# Approximate values from a learned model for possibly hypothetical materials (not simulated directly)

When a-S52Si37Te11 is calculated with ML-r2SCAN+rVV10 (remark: a learned potential made the glass), the Young's modulus is 14.8 GPa.